Machine-learning estimates, not calculations

With ML-estimated r2SCAN+rVV10, we obtain for Ba₂TiSi₂O₈(100) (P4bm)/ZnTiO₃(0001) (R3̄) a work of separation of 1.01 J/m^2.

Calculations on a Ni(001)/Ta₂Si(101) stack with ML-estimated r2SCAN+rVV10 (remark: this method has passed no lab check, and failed one on pairs that react) yield a work of separation of 4.86 J/m^2.

Calculations on a TiAl(101)/MgTiO₃(101̄4) stack with ML-estimated r2SCAN+rVV10 (remark: this method failed a lab check: a work of adhesion's change between two substrates) yield a work of separation of 1.67 J/m^2.

With ML-estimated r2SCAN+rVV10, we obtain for Pm-3m NbRh3(111) on P6/mmm NbAu2(10-10) a work of separation of 5.24 J/m^2.

Calculations on Pd(110) (Fm3̄m)/ThTe(110) (Pm3̄m) with ML-estimated r2SCAN+rVV10 yield a work of separation of 4.38 J/m^2.

Calculations on TiSb₂(101) (I4/mcm)/AgAuF₄(100) (I4/mcm) with ML-estimated r2SCAN+rVV10 (remark: this method failed a lab check: work of separation) yield a work of separation of 2.7 J/m^2.

With ML-estimated r2SCAN+rVV10, we obtain for Ti₃SiC₂(0001) (P6₃/mmc)/Al₂O₃(011̄2) (R3̄c) (remark: this method failed a lab check: work of separation) a work of separation of 2.53 J/m^2.

With ML-estimated r2SCAN+rVV10, we obtain for Fm-3m Al(111) on P63mc ZnS(10-10) [4H polytype] (remark: this method failed a lab check: work of separation) a work of separation of 0.77 J/m^2.